# Approximate values from a learned model for real and hypothetical materials

With ML-r2SCAN, we obtain for Rh₃La on a-SiO₂ (remark: a learned potential made the glass) an unrelaxed work of separation of 1.42 J/m^2. Calculations on Ir₃Al on a-HfSiO₄ with ML-r2SCAN (remark: a learned potential made the glass) yield an unrelaxed work of separation of 1.42 J/m^2. With ML-r2SCAN, we obtain for Sn₃Ca on a-HfSiO₄ (remark: a learned potential made the glass) an unrelaxed work of separation of 1.23 J/m^2. With ML-r2SCAN, we obtain for Bi₃Sr on a-SiO₂ (remark: a learned potential made the glass) an unrelaxed work of separation of 0.88 J/m^2. With ML-r2SCAN, we obtain for Pd₃Ti on a-SiO₂ (remark: a learned potential made the glass) an unrelaxed work of separation of 0.64 J/m^2. Calculations on Au3Ga on amorphous Al2O3 with ML-r2SCAN (remark: a learned potential made the glass) yield an unrelaxed work of separation of 0.84 J/m^2. Calculations on crystalline Ir₃Sc on a-HfSiO₄, interfacial oxygen 4.5 nm⁻² with ML-r2SCAN (remark: a learned potential made the glass) yield an unrelaxed work of separation of 2.28 J/m^2. With ML-r2SCAN, we obtain for Ca₃Re on a-Al₂O₃ (remark: a learned potential made the glass) an unrelaxed work of separation of 2.66 J/m^2.